Likewise, La6WO12 possesses an ML-estimated nanoindentation hardness of 9.0 GPa.

<!-- Rb₃Mo₁₅Te₁₇ ML-estimated indentation hardness: 1.53 GPa -->